Read every value below as a machine-learned estimate of what the stated method would give, not as a calculation or measurement. Some random noise has been added.

Next is iron at an interstitial site held at the BeV cluster in diamond-cubic Ge (Fd-3m, No. 227), where surrogate HSE06 puts the interstitial binding energy (relative to the existing neutral cluster and a distant neutral interstitial, positive if bound) at about 3.21 eV.
When interstitial Ag next to interstitial Hf in zinc-blende SiGe (F-43m, an ordered alloy) is treated with surrogate HSE06, the complex binding energy (neutral pair from neutral constituents, positive = bound) is about 0.9 eV.
The surrogate HSE06 number for the pairing energy (neutral defects, > 0 is attractive) of the Sb-Pt pair (Sb(Ge)–Pt(Ge)) in diamond-cubic germanium (Fd-3m, no. 227) is about 1.0 eV.
The association energy (positive if bound) for neutral defects that surrogate HSE06 assigns to the complex formed by Be substituting for Ge and a C interstitial defect in zinc-blende SiGe (modeled as an ordered alloy) is about 2.5 eV.
Going by surrogate HSE06, the interstitial-to-cluster binding energy for a cluster of three In substituted next to a vacancy in diamond cubic Si (Fd-3m) after capturing one boron atom in an interstitial position (remark: all defects neutral) should be 3.49 eV.
The value we adopt for the surrogate HSE06 binding energy (positive if they attract) (between neutral defects) of Be on Si's site next to interstitial Ta in zinc-blende SiGe (F-43m, an ordered alloy) is about 2.36 eV.
Applied to diamond-cubic Ge (Fd-3m, #227) containing iron at an interstitial site attached to a monovacancy with four In substituted in its first shell (remark: all defects neutral), surrogate HSE06 gives the interstitial trapping energy as 1.9 eV.
If you need the binding energy of the added interstitial for the defect in diamond cubic Si (Fd-3m) made by adding an extra copper atom between lattice sites to a single Al3V defect (remark: all defects neutral), surrogate HSE06 gives about 2.1 eV.
Modelling the Ag_i defect held at a vacant site bordered by three C in substitutional positions in diamond cubic Si (Fd-3m) (remark: all defects neutral) with surrogate HSE06, one finds that the interstitial-to-cluster binding energy is about 4.2 eV.
Our surrogate HSE06 estimate of the complex binding energy (neutral pair from neutral constituents, > 0 is attractive) for the Pd_Ge-Cuᵢ complex in zinc blende Si₀.₅Ge₀.₅ (ordered alloy) is 1.9 eV.
Estimated overall cluster binding energy (all species neutral, positive when more stable than the fully separated parts) for a monovacancy with two Ge and two Mg substituted in its first shell in diamond cubic Si (Fd-3m) (surrogate HSE06): about 5.1 eV.
Evaluating the binding energy (positive if they attract) (between neutral defects) for a bromine–bismuth defect pair (Br$_{\mathrm{Si}}$–Bi$_{\mathrm{Si}}$) in diamond cubic Si with surrogate HSE06 gives about 1.6 eV.
